In1 Sr2 Zn6 [No. 4] was studied in ML-DFT (r2SCAN), where its bulk over shear modulus equals 2.7. Ir1 Sn1 W1 [No. 189] was studied in ML-DFT (r2SCAN), where its bulk over shear modulus equals 2.8. Within ML-DFT (r2SCAN), Ag4 Bi3 Sc1 [No. 123] is found to have a bulk over shear modulus of 4.5. Rh2 Ti1 Y2 [No. 71] was studied in ML-DFT (r2SCAN), where its bulk over shear modulus equals 3.8. Al8 Ca1 Pd2 Rh2 Sr3 [No. 59] was studied in ML-DFT (r2SCAN), where its bulk over shear modulus equals 1.9. Au8 Zn1 [No. 139] was studied in ML-DFT (r2SCAN), where its bulk over shear modulus equals 7.7. Within ML-DFT (r2SCAN), C5 Hf1 Zr5 [No. 12] is found to have a bulk over shear modulus of 1.4. Within ML-DFT (r2SCAN), LiTbGe2 [Pnma] is found to have a bulk over shear modulus of 1.4. Within ML-DFT (r2SCAN), Ga1 S2 Sc4 Te1 [No. 10] is found to have a bulk over shear modulus of 1.7. Within ML-DFT (r2SCAN), In1 La1 O2 [No. 166] is found to have a bulk over shear modulus of 2.7. Ca2 K1 Ni2 P6 Ru4 [No. 139] was studied in ML-DFT (r2SCAN), where its bulk over shear modulus equals 1.6. LaIrC2 [Amm2] was studied in ML-DFT (r2SCAN), where its bulk over shear modulus equals 2.2. Within ML-DFT (r2SCAN), Au1 Er2 [No. 194] is found to have a bulk over shear modulus of 2.9. Cr4 O13 Rb2 [No. 11] was studied in ML-DFT (r2SCAN), where its bulk over shear modulus equals 2.1. Ba3Tl7S7N7F8 [P4/nmm] was studied in ML-DFT (r2SCAN), where its bulk over shear modulus equals 2.6. Within ML-r²SCAN+rVV10, Sr2 Te4 Zr1 [No. 55] is found to have a bulk over shear modulus of 2.1. Cr1 Ti2 [No. 63] was studied in ML-DFT (r2SCAN), where its bulk over shear modulus equals 2.0. Al1 Mn2 Pd3 [No. 65] was studied in ML-DFT (r2SCAN), where its bulk over shear modulus equals 2.4. Within ML-r²SCAN+rVV10, Cu16 Pb3 Sb4 Sn1 [No. 157] is found to have a bulk over shear modulus of 2.8. Ru3Zn2Al [P3m1] was studied in ML-DFT (r2SCAN), where its bulk over shear modulus equals 2.4. Ca3Ni8In [Cm] was studied in ML-DFT (r2SCAN), where its bulk over shear modulus equals 2.2. Within ML-DFT (r2SCAN), Au2 Ga15 La12 Pt3 [No. 166] is found to have a bulk over shear modulus of 2.0. As1 K1 O5 P1 [No. 143] was studied in ML-r²SCAN+U, where its bulk over shear modulus equals 1.7. Within ML-DFT (r2SCAN), BaRuAuN [P4/nmm] is found to have a bulk over shear modulus of 2.6.